# A fitted model's guesses for real and hypothetical materials (not first-principles results)

| crystal | symmetry | system | functional | remark | transition level above valence band (+1/0) [eV] |
|---|---|---|---|---|---|
| SrAgSeF | P4/nmm | lanthanum dopant on a silver site (La_Ag) | ML-HSE06 hybrid DFT | further charges may be stable | 1.96 |
| Mg2GaSbN4 | Pmn21 | silicon dopant on an antimony site (Si_Sb) | ML-HSE06 hybrid DFT | further charges may be stable | 0.15 |
| CaZn2Si2O7 | Cmcm | Si vacancy | ML-HSE06 hybrid DFT | further charges may be stable | 1.79 |
| Ba2Ca2Se5O18 | P31m | selenium vacancy defect (Vac_Se) | ML-r2SCAN with HSE06 band edges | further charges may be stable | 2.36 |